Estimated by a model fitted to DFT

With ML-estimated HSE, we obtain for Cu on Hf's site next to interstitial K in monoclinic HfO2 (P21/c) a binding energy Eb (positive if bound) for neutral pair from neutral constituents of 5.87 eV. With ML-estimated HSE, we obtain for an As–La defect pair (As_N–La_Al) in w-AlN a binding energy Eb (positive if bound) for neutral pair from neutral constituents of -0.07 eV. Calculations on C on O's site next to interstitial C in theta-Al2O3 (C2/m) with surrogate HSE yield a binding energy Eb (positive if bound) for n-type limit, EF = Ec of -0.81 eV. Calculations on Mg on Si's site next to vanadium (V, which isn't a vacancy) on C's site in 4H-SiC (P63mc) with ML-HSE yield a binding energy Eb (positive if bound) for p-type limit, EF = Ev of 1.77 eV.